A fitted model's guesses for materials that may not exist.

crystal & method & remark & density ρ [g/cc] \\
\hline
35.1Nb2O5–37.8GeO2–27WO3 glass (mol%) & ML-r2SCAN+rVV10 & a learned potential made the glass & 4.18 \\
Ca50B21S20W9 glass & ML-DFT (r2SCAN) & a learned potential made the glass & 2.94 \\
amorphous Cu31Zr30Ti24La15 oxide & ML-r2SCAN+rVV10 & a learned potential made the glass & 5.37 \\
34.6Ta2O5–52.9CaO–12.5Nb2O5 glass (mol%) & ML-r2SCAN+rVV10 & a learned potential made the glass & 5.92 \\
38.4MgO–34.9TiO2–16.3Al2O3–10.5HfO2 glass (mol%) & ML-r2SCAN+rVV10 & a learned potential made the glass & 4.14 \\
67ZrO2–19TeO2–14BaO glass (mol%) & ML-r2SCAN+rVV10 & a learned potential made the glass & 5.35 \\
amorphous Al41Sr36B23 oxide & ML-r2SCAN+rVV10 & a learned potential made the glass & 3.43 \\
Si56In13As3Te28 glass & ML-r2SCAN+rVV10 & a learned potential made the glass & 4.27 \\
61.1PbO–35.2SiO2–3.6Al2O3 glass (mol%) & ML-r2SCAN+rVV10 & a learned potential made the glass & 6.37 \\
56.2Nb2O5–43.8ZrO2 glass (mol%) & ML-r2SCAN+rVV10 & a learned potential made the glass & 4.61 \\
Ti0.92Zr0.08O1.15N0.567 glass & ML-r2SCAN+rVV10 & a learned potential made the glass & 4.28 \\
amorphous Zr44Sb31In25 oxide & ML-r2SCAN+rVV10 & a learned potential made the glass & 5.87 \\
54Al2O3–46In2O3 glass (mol%) & ML-r2SCAN+rVV10 & a learned potential made the glass & 5.02 \\
76.2SnO2–18MgO–5.8Ga2O3 glass (mol%) & ML-r2SCAN+rVV10 & a learned potential made the glass & 6.07 \\
Si0.58Sr0.42O0.678N0.601 glass & ML-r2SCAN+rVV10 & a learned potential made the glass & 3.67 \\
amorphous Ge36Sb23Sn12Se29 & ML-r2SCAN+rVV10 & a learned potential made the glass & 5.48 \\